# Machine-learning estimates for materials that may not exist (not first-principles results)

When a neutral Pd vacancy in PdPtCu2 [P4/mmm] (Pd-rich) is calculated with ML-r2SCAN, the formation energy is 1.3 eV.